Estimates, from a fitted model

For each compound: ML-estimated bandgap [eV]; ML-estimated total thermal conductivity [W/(cm K)]; ML-estimated Debye temperature θ_D [K]; ML-estimated Young's modulus [GPa]; ML-estimated volume per atom [Å³]
Ni2NaO2: 1.51 0.101 410 111 11.15
KB0.16AuC1.84N2: 3.60 0.0139 160 20.2 21.6
Mn2GeTe4: 0.73 0.0156 170 41.1 28.4
Cu0.78In0.3Ga0.7Se2: 1.42 0.0255 240 66 22.9
HoCsSe3O8: 4.52 0.0124 230 42.4 17.42
CsGaGeSe4: 2.46 0.0092 170 28.0 31.3
RbCd3.85Zn0.15Ga5S12: 3.02 0.0155 240 51 23.6
Na2LiGa0.92In0.08As2: 1.23 0.0169 290 56 21.2